## BaCuGeSeO2 [Pmn21]
ML-r2SCAN+rVV10 results
compression modulus: 56 GPa

## tantalum iron boride Ta₂FeB₂ [P4/mbm], (201)-oriented surface
ML-DFT (r2SCAN) results
E_surf: 3.2 J/m2

## Si/Zn₀.₂₅Cd₀.₂₅Mg₀.₅S interface, strained to Si₀.₇₅Ge₀.₂₅ (001)
ML-HSE06 with spin–orbit coupling results
remark: this method failed a lab check
CBO (second layer relative to the first layer): 0.3 eV

## LaYb₄O(BO₃)₃ [Cc]
ML-DFT (r2SCAN) results
modulus of elasticity in shear: 45 GPa

## single-layer phosphorene/1T-TaSe₂
ML-r2SCAN+rVV10 with HSE06 band edges results
remark: this method failed a lab check
φ_Bn: 1.1 eV

## Pm₃Mg₇TlGe₂₁N₂₉ [Pm3̄m]
ML-DFT (r2SCAN) results
ħω_p: 2.4 eV

## Pb₂VO(AsO₄)₂ [P2₁/c]
ML-r2SCAN+U results
predicted E_gap: 2.2 eV

## Sc2CuN [R-3m]
ML-DFT (r2SCAN) results
electron-phonon resistivity at 300 K: 56 uOhm cm